Surrogate-model predictions

P63/mmc Tb(10-11) on Cmcm Zr3AlN(021) | ML-r2SCAN+rVV10 | work of separation 2.94 J/m²
cubic antiperovskite Ca3PN(110)/hexagonal LaBr3(11-20) | ML-r2SCAN+rVV10 | work of separation 0.61 J/m²
interface between Pb(111) and CaZrO3(001) (orthorhombic perovskite type) | ML-r2SCAN+rVV10 (remark: this method failed a lab check: a work of adhesion's change between two substrates) | work of separation 0.53 J/m²
cubic Ir(110)/tetragonal NbPd3(101) | ML-r2SCAN+rVV10 | work of separation 6.21 J/m²
hexagonal YB2(11-20)/cubic ZrIr3(100) | ML-r2SCAN+rVV10 | work of separation 5.1 J/m²
interface between Ce(001) and LaInO3(001) (orthorhombic perovskite type) | ML-r2SCAN+rVV10 (remark: this method failed a lab check: a work of adhesion's change between two substrates) | work of separation 2.98 J/m²
tetragonal CuAl2(110)/body-centered tetragonal In(110) | ML-r2SCAN+rVV10 | work of separation 1.43 J/m²
B20 PdGa(100)/monoclinic TaAs2(20-1) | ML-r2SCAN+rVV10 | work of separation 1.84 J/m²